Predictions of a model fitted to DFT for real and hypothetical materials (not calculations).

When Hf2 Mg6 Mn4 O23 Ti3 in No. 160 is calculated with ML-r²SCAN+U, the heat of formation is -2.89 eV per atom.
We ran ML-r²SCAN on La5 Pd3 in No. 123 and found that its heat of formation is -0.59 eV per atom.
We ran ML-r²SCAN on Al1 Fe10 Ga2 Pt5 V12 in No. 162 and found that its heat of formation is -0.30 eV per atom.
When Be2 Cs1 F8 Ga1 in No. 166 is calculated with ML-r²SCAN, the heat of formation is -3.31 eV per atom.
We ran ML-r²SCAN on Au1 In1 Pr1 in No. 189 and found that its heat of formation is -0.85 eV per atom.
We ran ML-r²SCAN+U on Ba1 F24 Ra1 V4 in No. 10 and found that its heat of formation is -3.14 eV per atom.
When Al1 Nb1 Ti4 in No. 156 is calculated with ML-r²SCAN+rVV10, the heat of formation is -0.13 eV per atom.
When Mo4 O16 Ra1 Y2 in No. 15 is calculated with ML-HSE, the heat of formation is -2.56 eV per atom.
We ran ML-r²SCAN on BaMg2Zn9 in R-3m and found that its heat of formation is -0.14 eV per atom.
When K3NaV2Ga6O20 in P212121 is calculated with ML-r²SCAN+U, the heat of formation is -1.94 eV per atom.
When Cu1 Hf1 Zr1 in No. 63 is calculated with ML-r²SCAN, the heat of formation is -0.13 eV per atom.
When Hf2 O17 P2 Ti1 W2 in No. 2 is calculated with ML-r²SCAN, the heat of formation is -2.83 eV per atom.
When Ga10Cu9Ir6Au15 in Cmmm is calculated with ML-r²SCAN, the heat of formation is -0.18 eV per atom.
We ran ML-r²SCAN on Ga4 La2 Mg1 Pt3 in No. 115 and found that its heat of formation is -0.95 eV per atom.
When Pd1 Pt1 Sn2 in No. 11 is calculated with ML-r²SCAN, the heat of formation is -0.53 eV per atom.
We ran ML-r²SCAN on Mg2Rh5ZnSn2 in Pmm2 and found that its heat of formation is -0.57 eV per atom.